Estimated by a model fitted to DFT

Calculations on Li migration by the vacancy mechanism in SiC [F-43m] (3C, on Si's site, paired with a vacancy of Si, charge -2) with ML-HSE06 hybrid DFT yield a migration barrier of 4.03 eV.